Within ML-r2SCAN+rVV10 with HSE06 band edges, the I4/mcm Hf₂Ge(101)/F4̄3m YNiSb(100) interface (remark: this method failed a lab check) is found to have an n-type Schottky barrier height of 0.17 eV.
Within ML-r2SCAN+rVV10 with HSE06 band edges, C2/m Sr2Ru3O10(110) on Immm RbO(001) (remark: this method failed a lab check) is found to have an n-type Schottky barrier height of 2.71 eV.
Within ML-r2SCAN+rVV10 with HSE06 band edges, the P4₂/n Zr₃Ge(100)/I4̄2d AgAlSe₂(110) interface (remark: this method failed a lab check) is found to have an n-type Schottky barrier height of 0.54 eV.
the R3̄m PdCoO₂(011̄2)/P2₁/c Ba₃As₁₄(011) interface was studied in ML-r2SCAN+rVV10 with HSE06 band edges (remark: this method failed a lab check), where its n-type Schottky barrier height equals 0.89 eV.